Calculated results with some random noise added

silicon, interstitial Fe atom and B occupying one Si site on neighbouring sites / approximate HSE06 / binding energy (positive if they attract) (Fermi level at the valence band's top): 1 eV